rhombohedral F6GeMn in #148 | ML-r²SCAN+U and HSE06 | optical dielectric constant: 2.11
monoclinic O6Sr2VZr in #14 | ML-HSE06 | predicted E_gap: 2.31 eV
monoclinic Mg3NbS11Sb4 in #12 | ML-r²SCAN and r²SCAN+rVV10 | optical dielectric constant: 8.7
Cd (0001) deposited on BaO (110) (rock salt structure) | ML-r²SCAN+rVV10 (remark: this method failed a lab check) | ideal work of separation: 0.98 J/m^2